Li2Nb4O11 (Pa-3) | ML-r2SCAN | bulk over shear modulus: 2.3